BaCaTi₂O₆ (space group I4mm), (100) slab
functional: an ML model of the study of adsorption in HSE06+D4 (starting from r2SCAN's structures)
energy of adsorption of fluorine from D4-corrected HSE06: 0.41 eV

ScSi on GaN(10-10)
functional: ML-r2SCAN with HSE06 band edges
remark: this method failed a lab check
electron barrier height: 0.92 eV